Calculated results with some random noise added

formula, space group, system, theory, remark, result
4H-SiC, -, nearest-neighbor pair of a missing C atom and a Ga atom occupying a Si site, approximate HSE06, -, fixed-charge binding energy for Ga_Si(-1) + v_C(+1) → Ga_Si–v_C(0) 1.71 eV
monoclinic HfO2, -, Ba on Hf's site next to F on O's site, approximate HSE06, the host may rearrange around Ba_Hf–F_O(+2); a lower state of Ba_Hf–F_O(+2) may be missing; the host may rearrange around Ba_Hf(+1); a lower state of Ba_Hf(+1) may be missing, binding energy when E_F lies at the host's own trapped hole's level 0.36 eV
silicon, -, As on Si's site next to S on Si's site, approximate HSE06, -, binding energy of the neutral pair 1.31 eV
wurtzite AlN, -, substitutional Zr on the Al sublattice beside substitutional Ga on the Al sublattice, approximate HSE06, -, association energy for Ga_Al(0) + Zr_Al(0) → Ga_Al–Zr_Al(0) -0.11 eV
wurtzite GaN, P63mc, one C atom in place of a host N atom directly beside H at an interstitial site, approximate HSE06, -, equilibrium binding energy at the conduction band's bottom 0.67 eV
monoclinic ZrO2, -, La_Zr-Sc_Zr complex, approximate HSE06, -, binding energy (positive if they attract) (Fermi level at mid-gap) 0.02 eV